{"formula": "Ca3Mg2Zn3C8O24", "sg": "Aea2", "xc": "ML-r²SCAN and HSE06", "static dielectric constant": 8.3}
{"formula": "melt-quenched amorphous HfO2-SrO-La2O3 (36.6 mol% SrO and 4.7 mol% La2O3, balance HfO2)", "xc": "ML-r2SCAN", "remark": "a learned potential made the glass", "static dielectric constant": 16.6}
{"formula": "tetragonal Au4Ga3", "sg": "P4_2/nnm, #134", "xc": "ML-HSE06", "estimated band gap [eV]": 0.00}
{"formula": "rhombohedral WTaCa2O6", "sg": "R3, #146", "xc": "ML-r²SCAN+U", "shear modulus [GPa]": 70}
{"formula": "orthorhombic Ti3LiNaO7", "sg": "Fmmm, #69", "xc": "ML-r2SCAN", "estimated band gap [eV]": 3.02}
{"formula": "Cu2In3Ga", "sg": "P-4m2", "xc": "ML-r2SCAN", "formation energy [eV/atom]": -0.06}
{"formula": "trigonal Bi2FeNaI2F3", "sg": "P3, #143", "xc": "ML-r²SCAN+U", "estimated band gap [eV]": 1.35}
{"formula": "A15 trichromium silicide", "case": "single Cr ↔ Si site swap, charge: 0", "xc": "ML-r2SCAN", "energy to exchange two nearby atoms [eV]": 2.80}